Crystal & Space group & Case & Method & Remark & Result \\
\hline
P4/mmm NbRu(101) on Fm-3m Rb2SnCl6(111) & - & - & ML-r²SCAN+rVV10 with HSE06 band edges & this method failed a lab check & Schottky barrier height for electrons -0.07 eV \\
CsHg2Cl4 & P-1 & - & ML-r²SCAN+rVV10 & - & K$_{0}$ 16.8 GPa \\
Ta$_{3}$GeC(111) & Cmcm, #63 & - & an ML model of the study of adsorption in HSE06 (starting from r²SCAN's structures) & - & hybrid-DFT (HSE06) adsorption energy for *N -1.95 eV \\
FePd2Pt2 & Cmmm & - & ML-DFT-r2SCAN & - & Drude plasma frequency 6.07 eV \\
ZnIn$_{3}$Sn & P2$_{1}$/c, #14 & - & ML-DFT-r2SCAN & - & ΔE$_{f}$ 0.07 eV atom⁻¹ \\
Ba3SbAs & Pnma & (001) surface, from the bulk band edges & ML-DFT-HSE06 & - & ionization potential (IP) 2.68 eV \\
Hf$_{2}$WO$_{7}$ & P2$_{1}$/c, #14 & - & ML-r²SCAN+rVV10 & - & predicted VBM–CBM gap 3.02 eV \\
W on GaP(001) & - & - & ML-DFT-r2SCAN & - & specific interface energy γ$_{i}$ 1.75 J m-2 \\